Si-ended RuSi(111) with a CuZn(110) overlayer by ML-r²SCAN+rVV10 (remark: this method failed a lab check) => work of separation 2.65 J/m²
Be2AlGa3O8 [Pbam] by ML-HSE06 hybrid DFT => predicted band gap 5.97 eV
1L BiOBr/Hf(10-10) interface by ML-r²SCAN+rVV10 with HSE06 band edges (remark: this method failed a lab check) => electron barrier -0.71 eV
SrLuAgSe2S [Cmcm] by ML-r2SCAN meta-GGA => hole mass 0.74 m_e
monoclinic Sn3Mo10W5Se19 [C2, #5], (001)-oriented surface by ML-r2SCAN meta-GGA => adsorption energy of S by r2SCAN -0.20 eV
Al0.3125In0.6875As/In0.5Al0.375Ga0.125As heterostructure, strained to GaSb (110) by ML-HSE06 + SOC (remark: this method failed a lab check) => electron barrier from the first layer into the second 0.00 eV
Pt3Sn in contact with GaAs(100) by ML-r2SCAN meta-GGA => interface energy 0.29 J/m²
hexagonal Hf5CuSb3 [P63/mcm, #193] by ML-r2SCAN meta-GGA => shear modulus 73 GPa
amorphous SiO2–HfO2 dielectric stack incorporating a layer of Mg–Te–O with cation fractions of 75% Mg and 25% Te by ML-r2SCAN meta-GGA (remark: a learned potential made the glass; this method failed a lab check; the HfO2 is largely crystalline) => threshold shift -0.400 V
rhombohedral Ba2GaNbO6 [R-3m, #166] by ML-r2SCAN meta-GGA => mean electron mass 1.59 m_e
1L Bi2Te3/Rh(111) interface by ML-r²SCAN+rVV10 with HSE06 band edges (remark: this method failed a lab check) => electron barrier -0.59 eV
In0.625Ga0.375As/In0.3125Al0.6875As0.5Sb0.5 on InP(001) by ML-HSE06 + SOC (remark: this method failed a lab check) => electron barrier from the first layer into the second 1.07 eV